Migration of the B interstitial in orthorhombic SiB₄O₈ [Pba2, no. 32] (ion charge: 2, path: the easiest) was studied in ML-HSE06 on a learned potential's paths, where its diffusion barrier equals 0.90 eV.
Within ML-r2SCAN+rVV10, rhombohedral Sb₂MnSe₄(101̄0) surface [R3̄m, no. 166] is found to have an ionization energy of 4.95 eV.
Within ML-DFT (r2SCAN), orthorhombic Ga₂AlB₃(001) surface [Immm, no. 71] is found to have an Ead of S using r²SCAN of -1.24 eV.
Within ML-r2SCAN+rVV10, trigonal Sr₅Sb₂Pd [P3̄m1, no. 164] is found to have a shear modulus μ of 16.7 GPa.
Within ML-HSE06 + SOC, the In₀.₃₁₂₅Ga₀.₆₈₇₅As₀.₇₅Sb₀.₂₅/Al₀.₇₅Ga₀.₂₅Sb heterojunction (substrate: InAs₀.₆₂₅P₀.₃₇₅(001)) (remark: this method failed a lab check) is found to have a conduction-band offset (Al₀.₇₅Ga₀.₂₅Sb minus In₀.₃₁₂₅Ga₀.₆₈₇₅As₀.₇₅Sb₀.₂₅) of 0.99 eV.
Within ML-DFT (r2SCAN), tetragonal SmAuGa₃ [I4mm, no. 107] is found to have a plasma energy ħω_p of 4.58 eV.
Within ML-DFT (r2SCAN), trigonal KLi₄Ta₃B₁₂ [P312, no. 149] is found to have a plasma energy ħω_p of 3.18 eV.
trigonal Ca₂O(OH)₂ [P3̄m1, no. 164] was studied in ML-DFT (r2SCAN), where its optical dielectric constant equals 2.84.
melt-quenched amorphous La₀.₈₃Si₀.₁₇O₁.₂₃₃N₀.₂₃₅ was studied in ML-DFT (r2SCAN) (remark: a learned potential made the glass), where its static dielectric constant equals 24.7.
Within ML-DFT (PBEsol), orthorhombic In₂Si₂Ir₃Rh [Cmmm, no. 65] is found to have a predicted band gap of 0.00 eV.
Within ML-hybrid DFT (HSE06), orthorhombic Sc₂GeAuSe₂ [Pmmn, no. 59] is found to have a predicted band gap of 0.00 eV.
Within ML-HSE06 with spin-orbit coupling where it matters, over all directions, orthorhombic BaCd₃O₄ [Cmmm, no. 65] is found to have a CBM effective mass of 0.222 m_0.
Within ML-DFT (r2SCAN), rhombohedral Li(O₂)₄ [R3̄m, no. 166] is found to have a predicted band gap of 0.00 eV.
cubic YScZnPd [F4̄3m, no. 216] was studied in ML-DFT (r2SCAN), where its B0 equals 89 GPa.
Within an ML model of the study of adsorption in HSE06+D4 (starting from r2SCAN's structures), the (101) surface of VB4 [Pnnm] is found to have a CO adsorption energy (HSE06+D4) of -1.76 eV.
In vacancy in Mg3ZnIn8S16 [P-4m2] was studied in ML-r2SCAN+rVV10 with HSE06 band edges (remark: further charges may be stable), where its (1-/0) thermodynamic transition level above the valence band edge equals 1.21 eV.
Within ML-DFT (r2SCAN), orthorhombic PtZnIn [Cmcm, no. 63] is found to have a room-temperature resistivity of 11.5 μΩ·cm.
Within ML-DFT (r2SCAN), orthorhombic RbNaGe₂H₆ [Pmm2, no. 25] is found to have a valence-band hole effective mass of 0.69 m_0.
Within ML-r2SCAN+rVV10 with HSE06 band edges, hexagonal PtSn(101̄0)/rhombohedral Bi₂Te₃(0001) (remark: this method failed a lab check) is found to have a φBn of -0.75 eV.
Within ML-r2SCAN+rVV10 with HSE06 band edges, Au(111) on SrO-ended SrTiO3(001) (cubic perovskite structure) is found to have a φBn of 2.28 eV.
Within ML-r2SCAN+rVV10, monoclinic Cs₂Hg₃Te₄ [P2₁/c, no. 14] is found to have a B0 of 18.3 GPa.
melt-quenched amorphous As₂₉Sb₃₁Te₂₃Se₁₇ was studied in ML-r2SCAN with HSE06's shift (remark: a learned potential made the glass; this method failed a lab check), where its predicted optical band gap (Tauc) equals 0.66 eV.
Within ML-r2SCAN+rVV10, Cr(110) bonded to YB₆(111) (calcium hexaboride structure) (remark: this method failed a lab check) is found to have a W_sep of 3.16 J m-2.
Within ML-r2SCAN+rVV10, melt-quenched amorphous 81SiO₂–16.7Al₂O₃–2.4P₂O₅ (mol%) (remark: a learned potential made the glass) is found to have a modulus of elasticity of 74 GPa.